Estimates, from a fitted model

# ML-estimated fundamental band gap [electronvolts]; ML-estimated high-frequency permittivity; ML-estimated volume per atom [Å³]; ML-estimated thermal expansion coefficient [×10⁻⁶ K⁻¹]; ML-estimated heat conductivity [W/(m K)]
Cu0.32Sb0.6Bi1.4Br3 1.16 7.6 33 24.5 0.35
AgInSiS4 2.89 5.4 23 8.2 0.8
Al2PdO4 (aluminum palladium oxide) 2.16 3.92 10.0 6.0 11
Yb4(GeSe4)3 1.34 7.7 26 11.4 1.0
K0.601Sr0.998Ce0.001P1.4O4 6.80 2.55 15.1 17.1 1.9
CdNdOP 2.00 8.3 19.3 10.7 3.6
Y1.97Eu0.03O2S 4.74 4.55 16.4 9.6 7.6
CsZn4Ga5Te12 (cesium zinc gallium telluride) 1.72 7.6 31 12.1 1.5
FeGa2.8Al0.2 0.40 20.1 15.9 13.7 5.1
Sc0.7Eu0.3InO3 3.28 4.10 12.6 7.6 4.8
AgIn3As2Se2 0.50 9.4 27 5.1 1.8
Li2CdGe3S8 3.18 4.98 22 10.7 1.6
Sc0.2Te3Bi1.8 0.24 30.1 33 15.2 1.1
MnEu2Si2Se6O 2.23 5.3 25 10.3 1.1
La3ClO4 5.17 3.94 18.5 13.7 3.6
Ta4Ni2O11 (tantalum nickel oxide) 3.48 5.2 11.4 6.5 4.5